Surrogate-model predictions for possibly hypothetical materials (not simulated directly).

an ML model of a learned potential gives a-Si-Y-Sr-Ti-O (cation ratio Si:Y:Sr:Ti = 35:31:24:10) a density of 3.96 g/cm³.

an ML model of a learned potential gives amorphous silicon-antimony-tellurium-sulfur (13 at.% Si, 7 at.% Sb, 10 at.% Te and 70 at.% S) a density of 2.68 g/cm³.

an ML model of a learned potential predicts that a-(Si0.52Ti0.48)O2 has a density of 2.90 g/cm³.

an ML model of a learned potential predicts that amorphous germanium-selenium-sulfur (19 at.% Ge, 72 at.% Se and 9 at.% S) has a density of 3.78 g/cm³.

an ML model of a learned potential predicts that amorphous silicon-tellurium-selenium (12 at.% Si, 21 at.% Te and 67 at.% Se) has a density of 4.19 g/cm³.

an ML model of a learned potential gives amorphous As33Ga5Si4Se58 a density of 4.17 g/cm³.

an ML model of a learned potential predicts that amorphous gallium-germanium-silicon-sulfur (14 at.% Ga, 40 at.% Ge, 17 at.% Si and 29 at.% S) has a density of 3.84 g/cm³.

an ML model of a learned potential predicts that amorphous silicon-arsenic-tellurium-sulfur (19 at.% Si, 6 at.% As, 21 at.% Te and 54 at.% S) has a density of 2.83 g/cm³.

an ML model of a learned potential predicts that a-Si-Y-La-O (cation ratio Si:Y:La = 51:33:16) has a density of 4.04 g/cm³.

an ML model of a learned potential gives amorphous antimony-selenium-sulfur (28 at.% Sb, 25 at.% Se and 47 at.% S) a density of 4.10 g/cm³.

an ML model of a learned potential predicts that a-Al-Si-Mg-Ta-O (cation ratio Al:Si:Mg:Ta = 38:36:21:5) has a density of 2.95 g/cm³.

an ML model of a learned potential gives amorphous silicon-tellurium-selenium (16 at.% Si, 21 at.% Te and 63 at.% Se) a density of 4.05 g/cm³.

an ML model of a learned potential gives a-Mg-Ge-Al-O (cation ratio Mg:Ge:Al = 58:23:19) a density of 3.23 g/cm³.

an ML model of a learned potential gives amorphous La52Al32Si16 oxide a density of 4.81 g/cm³.

an ML model of a learned potential gives amorphous Ge14Si14As6Te66 a density of 4.86 g/cm³.

an ML model of a learned potential predicts that amorphous silicon-sulfur (51 at.% Si and 49 at.% S) has a density of 2.11 g/cm³.

an ML model of a learned potential predicts that a-La-Te-Ti-O (cation ratio La:Te:Ti = 51:37:12) has a density of 5.34 g/cm³.

an ML model of a learned potential predicts that amorphous Al oxynitride with 40% N has a density of 2.99 g/cm³.

an ML model of a learned potential predicts that a-(Ga0.42Y0.41Al0.17)2O3 has a density of 4.49 g/cm³.

an ML model of a learned potential predicts that a-La24Si13.6Ti2.4O43.8N16.2 has a density of 5.20 g/cm³.

an ML model of a learned potential predicts that amorphous germanium-silicon-antimony-selenium-sulfur (12 at.% Ge, 8 at.% Si, 8 at.% Sb, 55 at.% Se and 17 at.% S) has a density of 3.67 g/cm³.

an ML model of a learned potential gives amorphous Sb8Ti10S57Se25 a density of 3.23 g/cm³.

an ML model of a learned potential gives amorphous Si87La13 oxynitride with 22% N a density of 3.03 g/cm³.

an ML model of a learned potential predicts that a-Ta-Si-Al-O (cation ratio Ta:Si:Al = 49:35:16) has a density of 4.62 g/cm³.